Machine-learning estimates, not calculations

A Lu_Zr substitution paired with zinc replacing a silicon atom in zircon-type ZrSiO4 was studied in estimated HSE06 (remark: shallow levels aren't counted), where its -2/-3 level, VBM-referenced equals 2.14 eV. Within estimated HSE06, the Nb_Hf-Ni_i complex in hafnon, HfSiO4 (remark: shallow levels aren't counted) is found to have a position of the -1/-2 level above the VBM of 6.6 eV. Within ML-HSE06, Be on La's site next to interstitial La in rhombohedral LaAlO3 is found to have a binding energy (positive if they attract) (Be_La(-1) + La_i(+2) → Be_La–La_i(+1)) of 2.4 eV. Within estimated HSE06, a nearest-neighbor pair of a Ni atom at an interstitial site and a Mn_i interstitial in rutile GeO2 is found to have a binding energy (positive if they attract) (Mn_i(+2) + Ni_i(+2) → Mn_i–Ni_i(+4)) of -1.1 eV. Within ML-estimated HSE06, the Sc-on-Hf substitution and In at a site normally held by Hf side by side in HfO2 (Pca21) is found to have a pair binding energy (In_Hf(-1) + Sc_Hf(-1) → In_Hf–Sc_Hf(-2)) of -0.14 eV. Within estimated HSE06, Te on Si's site next to interstitial Co in diamond cubic Si (remark: shallow levels aren't counted) is found to have a +3/+2 thermodynamic level (from VBM) of 0.13 eV. Within surrogate r2SCAN, Zr_Ga with a neighbouring V_Ga in charge state -2 in wurtzite GaN is found to have a long-range migration barrier of 2.37 eV. Within ML-HSE06, the V_Ge defect immediately neighbouring an interstitial C atom in diamond-cubic Ge (Fd-3m) is found to have a pair binding energy for a Fermi level at the conduction band's bottom of 2.09 eV. Within surrogate HSE06, the copper interstitial adjacent to the vanadium interstitial in zinc-blende GeSi (an ordered alloy) is found to have an Eb for neutral defects (positive if bound) of 1.07 eV. O on N's site next to Se on N's site in wurtzite AlN was studied in ML-estimated HSE06 (remark: shallow levels aren't counted), where its energy of the +2/0 transition above the valence band top equals 4.29 eV. Within ML-HSE06, the nearest-neighbour configuration of the S_P substitutional defect and interstitial Fe in zinc-blende InP (F-43m) is found to have a charge-conserving binding energy for S_P(+1) + Fe_i(0) → S_P–Fe_i(+1) of 0.06 eV. Within surrogate HSE06, Se replacing a Si atom next to an extra, interstitial H atom in 3C-SiC (F-43m) is found to have a binding energy (positive if they attract) (Fermi level at mid-gap) of 0.14 eV. Within ML-estimated HSE06, the first-neighbour pair formed by an extra Na atom between lattice sites and Na at a site normally held by Si in orthorhombic Si2N2O is found to have a fixed-charge binding energy (q = +1) of 1.1 eV. Mg on Ga's site next to N on O's site in InGaZnO4 (P2/m) (an ordered alloy) was studied in surrogate HSE06, where its defect-pair binding energy for Mg_Ga(0) + N_O(+4) → Mg_Ga–N_O(+4) equals 2.13 eV. One Cr atom in an interstitial position immediately neighbouring Re at a site normally held by Sc in cubic Sc2O3 (Ia-3) was studied in ML-HSE06 (remark: shallow levels aren't counted), where its energy of the +6/+5 transition below the conduction band bottom equals 4.77 eV. Sn on the Zr sublattice directly beside one Fe atom in an interstitial position in monoclinic ZrO2 was studied in ML-predicted HSE06, where its binding energy with the Fermi level at the host's own trapped hole's level equals 0.09 eV. Within ML-HSE06, O on S's site next to interstitial Co in tungstenite (WS2) (P63/mmc) is found to have a binding energy (positive if they attract) (Fermi level at the conduction band's bottom) of 0.11 eV. Cd on Al's site next to F on O's site in α-Al2O3 was studied in estimated HSE06, where its complex binding energy for total charge +2 equals -0.06 eV. Within ML-HSE06, an extra Cu atom between lattice sites in the first coordination shell of Sn substituting for B in hexagonal BN is found to have a binding energy associated with Sn_B(-1) + Cu_i(-1) → Sn_B–Cu_i(-2) of 0.55 eV. A chlorine atom at an interstitial site paired with an iron atom at an interstitial site in hexagonal La2O3 was studied in surrogate HSE06 (remark: shallow levels aren't counted), where its E(-1/-3) − E_VBM equals 5.19 eV. The 0 state of Cr_int in rock-salt MgO was studied in ML-r2SCAN, where its migration enthalpy equals 0.36 eV. The V_Si-Na_i pair in α-quartz SiO2 (P3221) was studied in surrogate HSE06 (remark: shallow levels aren't counted), where its position of the 0/-1 level above the VBM equals 2.73 eV. The P-on-Si substitution with Ge occupying one Si site as its nearest neighbour in β-Si3N4 (P63/m) was studied in estimated HSE06 (remark: shallow levels aren't counted), where its ε(-3/-5) above the valence band maximum equals 5.65 eV. The Hf_Ga-N_P pair in zinc-blende GaP (F-43m) was studied in ML-HSE06, where its binding energy (positive if they attract) (Hf_Ga(+1) + N_P(0) + e⁻ → Hf_Ga–N_P(0)) equals 0.41 eV.